# Neural-network predictions for known or invented materials (not first-principles results)

formula; method; n-type Schottky barrier [eV]
Sr(001) on Si3N4(10−10) (α-silicon nitride structure); ML-r2SCAN+rVV10 with HSE06 band edges; 3.32
Ca-terminated CaSnO3(010)–Ce(001) interface; ML-r2SCAN+rVV10 with HSE06 band edges; -0.10
AlPO4(10−12)–Pt3Sn(111) interface; ML-r2SCAN+rVV10 with HSE06 band edges; 3.52
GaN(11−20)–V(110) interface; ML-r2SCAN+rVV10 with HSE06 band edges; 0.85